## Sc2CN in R-3m, neutral N vacancy, N-rich
ML-r2SCAN results
defect formation energy: 3.0 eV

## In8Se9 in R-3m, neutral missing Se atom, Se-rich chemical potentials
ML-r2SCAN+rVV10 results
defect formation energy: 1.8 eV